1. ZrTiVO₆ (C2): ML-r²SCAN+U formation energy -3.16 eV per atom
2. rhombohedral Ga₇Te₁₀ (011̄2)/tetragonal bismuth oxytelluride (103) junction, fit 2: ML-r²SCAN+rVV10 with HSE06 band edges valence offset (film less substrate) 0.06 eV
3. CaScMn2Rh3Au5 (P4/mmm), (001) surface: ML-r²SCAN surface energy 1.05 J/m²
4. K0.5Na0.5SbO3/LaScO3 on KTaO3(001): an ML model of a dielectric-dependent hybrid+SOC (remark: this method failed a lab check) hole barrier from the first layer into the second -0.56 eV